Surrogate-model predictions

* 4H-SiC, Si-site vanadium adjacent to Si-site Au: ML-estimated HSE (remark: shallow levels aren't counted) (0/-) thermodynamic transition level below the conduction band edge 1.87 eV
* C-type Sc2O3, As on the O site paired with a Be atom at an interstitial site: ML-predicted HSE06 (remark: shallow levels aren't counted) depth of the +5/+3 level below the CBM 4.12 eV
* bulk 2H-MoS2, N substituting for S next to Zn on the Mo sublattice: ML-predicted HSE06 (remark: shallow levels aren't counted) CBM-referenced depth of ε(-1/-2) 0.63 eV
* rhombohedral LaAlO3, Cu_La substitution next to a vacancy on the La site: estimated HSE06 (remark: shallow levels aren't counted) distance of the +1/0 level below the conduction band 5.04 eV
* β-Ga2O3, nearest-neighbour pair of one F atom in an interstitial position and Ta substituting for Ga: ML-estimated HSE06 (remark: shallow levels aren't counted) depth of the +1/0 level below the CBM 0.46 eV
* theta-Al2O3, beryllium atom occupying an aluminum site next to a niobium atom occupying an aluminum site: ML-estimated HSE06 (remark: shallow levels aren't counted) ε(+2/+1) measured down from the conduction band edge 6.55 eV
* anatase TiO2, Be in place of one Ti atom beside Ba replacing a Ti atom: ML-estimated HSE06 (remark: shallow levels aren't counted) charge transition level (-3/-4) below the conduction band minimum 1.46 eV
* HfO2 (space group Pca21), Sc at a site normally held by Hf as a nearest neighbour of the Ni-on-Hf substitution: estimated HSE06 (remark: shallow levels aren't counted) +1/0 level below the conduction band minimum 5.23 eV
* alpha-quartz GeO2 (space group P3121), nearest-neighbor pair of a N_O substitution and beryllium in place of one germanium atom: ML-estimated HSE06 (remark: shallow levels aren't counted) +2/+1 transition level relative to the CBM (downward) 3.98 eV
* wurtzite ZnO, C_O substitutional defect immediately neighbouring an extra C atom between lattice sites: ML-HSE06 (remark: shallow levels aren't counted) ε(+3/+2) measured down from the conduction band edge 2.43 eV
* rock-salt MgO, Ti on the Mg sublattice as a nearest neighbour of interstitial Co: estimated HSE06 (remark: shallow levels aren't counted) transition level below conduction band (+4/+3) 4.41 eV
* ZnTe (space group F-43m), vacancy of Zn next to interstitial C: surrogate HSE06 (remark: shallow levels aren't counted) transition level below conduction band (+1/0) 2.1 eV
* zinc-blende ZnS, 1NN complex of Al occupying one Zn site with the I_S substitutional defect: ML-estimated HSE06 (remark: shallow levels aren't counted) ε(+2/0) measured down from the conduction band edge 0.79 eV